Rb2ZrAs2 (P-4m2) | ML-r2SCAN+rVV10 | shear modulus 11 GPa
PdNb2 (P4/mmm) | ML-r²SCAN | phonon-limited resistivity at 300 K 22 μΩ cm
RbBr (Pm-3m), at 300 K | ML-r2SCAN+rVV10 | isotopically pure lattice thermal conductivity 1.3 W/(m K)
W(110)–PbO(001) interface | ML-r2SCAN+rVV10 with HSE06 band edges | electron barrier 0.6 eV
HfY2CaSe6 (R-3m) | ML-r²SCAN | static dielectric constant 17
HgAu2 (Cmcm) | ML-HSE06 | estimated band gap 0.0 eV
BaV2O3(AsO4)2 (R-3c) | ML-r²SCAN | electronic permittivity 3.7
amorphous Ta50Sr37Sb13 oxide | ML-r²SCAN (remark: a learned potential made the glass) | formation energy -3.0 eV/atom
Bi2PN (P4/nbm) | ML-r2SCAN+rVV10 | bulk modulus 58 GPa
AlAsO3 (P2_1/c) | ML-r²SCAN | electronic permittivity 3.2
amorphous B24Ta13W63 | ML-r²SCAN (remark: a learned potential made the glass; the modulus is about 15% above a fully relaxed glass's) | Young's modulus 263 GPa
HfUC2 (Pnma), (012) facet | ML-r²SCAN | work function 2.8 eV
PtOsK3Cl10 (Pnnm) | ML-HSE06 | estimated band gap 1.8 eV
LaBiO3 (R3c) | ML-r2SCAN+rVV10 | mean lattice thermal conductivity with one isotope of each element at 300 K by the Boltzmann equation in r2SCAN 2.6 W/(m K)
AgInF6 (P-31c) | ML-HSE06 | estimated band gap 3.0 eV
amorphous SiO2/HfO2 with a mixed-oxide dipole layer (50% Be, 50% Pm) | ML-r²SCAN (remark: a learned potential made the glass; this method failed a lab check; the HfO2 is largely crystalline) | threshold shift -0.29 V
cubic CsPbF3(110) contacted by cubic FeCo(110) | ML-r2SCAN+rVV10 with HSE06 band edges (remark: this method failed a lab check) | electron barrier 1.6 eV
UCa2Tl3S6 (C2/m) | ML-r2SCAN+rVV10 | mean electron effective mass 6 m_e
Nb3Pt on AlN(0001) | ML-r2SCAN with HSE06 band edges (remark: this method failed a lab check) | electron barrier 2.7 eV
MgFe3C (Pm-3m) | ML-r²SCAN | mean linear thermal expansion at 300 K 10 ppm/K
crystalline Ta3WC4 on amorphous HfO2 with 7 O/nm² between them | ML-r²SCAN (remark: a learned potential made the glass) | unrelaxed work of separation 2.6 J/m²
Mg4Sc3Al3O13 (Pnma) | ML-HSE06 | estimated band gap 6.2 eV
PtCs4P2O8 (P2_1/c) | ML-r2SCAN+rVV10 | mean electron effective mass 10 m_e
PtZnTi3 (Cmcm), (010) facet | ML-r2SCAN+rVV10 | work function 4.2 eV